K2GaH4 (P2_1/m) was studied in ML-r2SCAN+rVV10, where its E_f equals -0.28 eV atom⁻¹.

Within ML-r2SCAN+rVV10, a neutral Se vacancy in In6Se3S2 (R-3m) (Se-rich) is found to have a formation enthalpy of 1.91 eV.

Al3Ta on amorphous HfO2 was studied in ML-r2SCAN (remark: a learned potential made the glass), where its work per unit area to separate the interface without relaxation equals 2.01 J/m2.

non-crystalline Ge-Te-Se-Si (27 at.% Te, 19 at.% Se and 6 at.% Si, balance Ge) was studied in ML-r2SCAN+D3 (remark: a learned potential made the glass), where its estimated band gap excluding tail states equals 1.16 eV.

K3VO(NO3)(O2)2 (C2/c) was studied in ML-HSE06, where its high-frequency dielectric constant ε∞ equals 2.40.

the Nb2Ti3Sn4(111) surface (Pnma) was studied in ML-r2SCAN, where its surface formation energy equals 1.42 J/m2.

La4Hf (I4/mmm) was studied in ML-r2SCAN, where its E_f equals 0.09 eV atom⁻¹.

CaSc9Mn3Ni2 (I4/m) was studied in ML-PBEsol, where its intrinsic resistivity at 300 K equals 163 μΩ cm.

Within ML-r2SCAN and r2SCAN+rVV10, Y2ZrGeSe6 (C2/m) is found to have a static εr of 39.2.

Within ML-r2SCAN and r2SCAN+rVV10, KCuFe2S4 (Cc) is found to have a static εr of 11.8.

Within ML-r2SCAN, quasi-harmonic to first order, Rh4ZnSb3 (Imm2) is found to have an average linear CTE at 300 K (r2SCAN) of 10.3 10⁻⁶/K.

Within ML-r2SCAN+rVV10, Sr2InAs2 (Ibam) is found to have a bulk modulus B0 of 42.8 GPa.